Estimates for ideal, clean interfaces

Q: What does ML-predicted r²SCAN+rVV10 give for Sc3InN(100) on top of Ca(100)?
A: The W_sep is 1.4 J m⁻².

Task: estimate the ML-predicted r²SCAN+rVV10 result for BaPd(111) on top of PtIn2(110).
Answer: W_sep 1.54 J m⁻²

Q: What does ML-predicted r²SCAN+rVV10 give for V3B2(201) on top of Ni3S2(01-12)?
A: The W_sep is 4.37 J m⁻².

Task: estimate the ML-predicted r²SCAN+rVV10 result for P63/mmc Lu(0001) on P42/mnm TiO2(100) (remark: this method failed a lab check: work of separation).
Answer: W_sep 2.83 J m⁻²